ML estimates for known or invented materials (not simulated directly)

Calculations on RaTcO3 (P63/mmc) with ML-r2SCAN meta-GGA yield a mean electron effective mass of 2.74 electron masses.

Calculations on tetragonal BaNd2ZnS5 (I4/mcm) with ML-r2SCAN meta-GGA yield a mean electron effective mass of 0.51 electron masses.

With ML-r2SCAN+rVV10, we obtain for triclinic C11H13PO3S (P-1) a mean electron effective mass of 6.4 electron masses.

With ML-r2SCAN+rVV10, we obtain for monoclinic Rb2HfSe3 (C2/m) a mean electron effective mass of 1.06 electron masses.

With ML-r2SCAN+rVV10, we obtain for orthorhombic TaBr2F2 (Immm) a mean electron effective mass of 3.6 electron masses.

With ML-r2SCAN meta-GGA, we obtain for RaBi2IrO6 (P21/c) a mean electron effective mass of 9.4 electron masses.

With ML-r2SCAN+rVV10, we obtain for orthorhombic Hf2AtBr5 (Amm2) a mean electron effective mass of 1.28 electron masses.

Calculations on triclinic C6H8ScIN2 (P-1) with ML-r2SCAN+rVV10 yield a mean electron effective mass of 8.5 electron masses.

Calculations on triclinic calcium thorium phosphate (P-1) with ML-r2SCAN meta-GGA yield a mean electron effective mass of 29 electron masses.

Calculations on triclinic MgBaP2O7 (P-1) with ML-r2SCAN meta-GGA yield a mean electron effective mass of 0.50 electron masses.

With ML-r2SCAN meta-GGA, we obtain for orthorhombic RbSc3O5 (Pnma) a mean electron effective mass of 2.03 electron masses.

Calculations on monoclinic Cs(OF2)(PF6) (P21/m) with ML-r2SCAN+rVV10 yield a mean electron effective mass of 18.6 electron masses.

With ML-r2SCAN+rVV10, we obtain for monoclinic Cs19C14NO2 (P21) a mean electron effective mass of 1.67 electron masses.

Calculations on tetragonal ZnIn2GeS4 (I-42m) with ML-HSE06 with spin-orbit coupling where it matters, over all directions yield a mean electron effective mass of 0.39 electron masses.

With ML-r2SCAN+U, we obtain for rhombohedral PdCrF6 (R-3) a mean electron effective mass of 5.4 electron masses.

Calculations on monoclinic CoSc2Se3S (Cm) with ML-r2SCAN meta-GGA yield a mean electron effective mass of 1.83 electron masses.

Calculations on monoclinic Cs2Y4UCl4O7 (C2/m) with ML-r2SCAN+rVV10 yield a mean electron effective mass of 5.7 electron masses.

With ML-r2SCAN meta-GGA, we obtain for CaMg3Se4 (P3m1) a mean electron effective mass of 0.270 electron masses.

Calculations on tetragonal K2WF6 (P42/mnm) with ML-r2SCAN+U yield a mean electron effective mass of 26.8 electron masses.

Calculations on As2TlS4Cl (C2/m) with ML-r2SCAN+rVV10 yield a mean electron effective mass of 0.43 electron masses.

Calculations on orthorhombic Cs3AgTe6 (Cmc21) with ML-r2SCAN+rVV10 yield a mean electron effective mass of 0.47 electron masses.

With ML-r2SCAN+rVV10, we obtain for triclinic Zr2OSe3 (P1) a mean electron effective mass of 1.03 electron masses.

Calculations on tetragonal K2TePdI2Cl6 (P4/nmm) with ML-r2SCAN+rVV10 yield a mean electron effective mass of 0.57 electron masses.

With ML-r2SCAN+rVV10, we obtain for tetragonal CsSrAs (P4/nmm) a mean electron effective mass of 0.28 electron masses.

With ML-r2SCAN+rVV10, we obtain for orthorhombic HgH18C26Br2N3 (Ccce) a mean electron effective mass of 2.66 electron masses.

Calculations on monoclinic CsEu(SO4)2 (P21/m) with ML-r2SCAN meta-GGA yield a mean electron effective mass of 19.3 electron masses.

With ML-r2SCAN+rVV10, we obtain for monoclinic Se14H11NO3 (P21) a mean electron effective mass of 2.05 electron masses.

With ML-r2SCAN meta-GGA, we obtain for orthorhombic Ba2Ca3H3F7 (Pca21) a mean electron effective mass of 1.68 electron masses.

Calculations on monoclinic Bi2RhS4Cl (P21/m) with ML-r2SCAN+rVV10 yield a mean electron effective mass of 0.43 electron masses.

Calculations on orthorhombic SnSi2As3 (Pnma) with ML-r2SCAN+rVV10 yield a mean electron effective mass of 0.40 electron masses.

Calculations on monoclinic GeAs2O7 (C2) with ML-r2SCAN+rVV10 yield a mean electron effective mass of 0.39 electron masses.

Calculations on triclinic Na2Ir(OH)6 (P-1) with ML-r2SCAN+rVV10 yield a mean electron effective mass of 15.8 electron masses.